# Values estimated by a neural network for possibly hypothetical materials (not calculations)

ML-DFT-r2SCAN gives Ca3Au5 (space group Cmcm) a bulk modulus B of 66 GPa.
ML-r2SCAN+U gives Nb9 O36 Os3 Si8 Ti4 (space group No. 129) a bulk modulus B of 217 GPa.
ML-r2SCAN+rVV10 gives Hf1 O20 Ti9 (space group No. 65) a bulk modulus B of 232 GPa.
ML-r2SCAN+U+rVV10 predicts that Ge1 O9 V3 (space group No. 90) has a bulk modulus B of 41.1 GPa.
ML-DFT-PBEsol gives Ce3V2Si3O4 (space group R-3m) a bulk modulus B of 132 GPa.
ML-DFT-r2SCAN predicts that La2 O10 Ra1 Ti3 (space group No. 63) has a bulk modulus B of 135 GPa.
ML-DFT-r2SCAN gives Cu2 Hf1 Ir1 (space group No. 1) a bulk modulus B of 190 GPa.
ML-DFT-r2SCAN gives Al2 Fe1 Sc2 Tc1 Zr2 (space group No. 99) a bulk modulus B of 108 GPa.
ML-DFT-r2SCAN predicts that Ag3 Al1 La6 (space group No. 11) has a bulk modulus B of 40.8 GPa.
ML-DFT-r2SCAN predicts that Ga6 Sc5 Zr5 (space group No. 8) has a bulk modulus B of 93 GPa.
ML-DFT-r2SCAN gives Ca9 O17 Sn4 (space group No. 82) a bulk modulus B of 118 GPa.
ML-r2SCAN+rVV10 predicts that Sr3Pt2Bi4 (space group C2/m) has a bulk modulus B of 48.9 GPa.